Estimates from a network trained on simulations for materials that may not exist (not calculations).

At the ML-DFT-r2SCAN level, hexagonal calcium rhodium gallium silicide CaRh₃GaSi in P6̄m2, no. 187 shows a bulk modulus B of 154 GPa.

At the ML-DFT-r2SCAN level, monoclinic intermetallic Tm₃Sc₂Ag₄ in C2/m, no. 12 (remark: 4f levels left out) shows a predicted bandgap energy of 0.00 eV.

At the ML-r2SCAN+rVV10 level, melt-quenched amorphous S-Sb-As-In (29 at.% Sb, 26 at.% As and 8 at.% In, balance S) (remark: a learned potential made the glass) shows a Young's modulus of elasticity of 28.8 GPa.

At the ML-DFT-r2SCAN level, monoclinic yttrium magnesium palladium oxide Y₂MgPdO₆ in P2₁/c, no. 14 shows a bulk modulus B of 172 GPa.

According to ML-HSE06 + spin-orbit coupling, the interface of Si₀.₂₁₈₇₅Ge₀.₇₅Sn₀.₀₃₁₂₅ with InP (substrate: InP(001)) (remark: this method failed a lab check) has a valence band offset ΔEv (positive if lower in the second layer) of 0.92 eV.

According to ML-DFT-r2SCAN, a crystalline HfNbN₂/amorphous HfSiO₄ stack (remark: a learned potential made the glass) has a work of separation W_sep without relaxation of 0.69 J/m^2.

At the ML-DFT-r2SCAN level, monoclinic thorium chromium bismuth oxide ThCrBi₂O₈ in P2₁, no. 4 shows a ΔEf of -2.18 eV atom⁻¹.

At the ML-DFT-r2SCAN level, a (110)-oriented tetragonal GeO₆Ta₂ surface in P4₂/mnm, no. 136 shows a surface energy per unit area of 0.52 J/m^2.

At the ML model of a dielectric-dependent hybrid + spin-orbit coupling level, the interface of KNbO₃ with Ba₀.₅Pb₀.₅SnO₃ (substrate: SrZr₀.₅Sn₀.₅O₃(001)) (remark: this method failed a lab check) shows a valence band offset ΔEv (positive if lower in the second layer) of 0.25 eV.

According to ML-DFT-r2SCAN, the (010) surface of K2AlSn(PO4)3 in Cc has an ionization energy of 6.27 eV.

According to ML-DFT-r2SCAN, paired Sb-on-Ni and Ni-on-Sb antisites in triclinic As₃Ni₂O₈Sb in P1̄, no. 2 (charge: 0) has an energy required to interchange two atoms on nearby lattice sites of 2.48 eV.

At the ML model of the study of a defect (r2SCAN, against HSE06's band edges, with one trapped carrier's self-interaction removed) level, Sm on Ca's site in Ca2ZrS4 in Pbam (remark: further charges may be stable) shows a defect formation energy for a midgap Fermi level, minimized over the allowed atomic chemical potentials of -0.77 eV.

According to ML-r2SCAN with HSE06 band edges, the Si(111)–LaOs₂ interface (remark: this method failed a lab check) has an electron barrier height of 0.39 eV.

At the ML-DFT-r2SCAN level, the (221) surface of LiY4CuO8 in Cmmm (from the bulk band edges) shows an ionization energy of 6.14 eV.

According to ML-DFT-r2SCAN, Mn2YPd in P-3c1 has a predicted bandgap energy of 0.00 eV.

According to ML-DFT-HSE06, tetragonal AgGaP₄Si₂ in I4̄, no. 82 has an ε∞ of 10.0.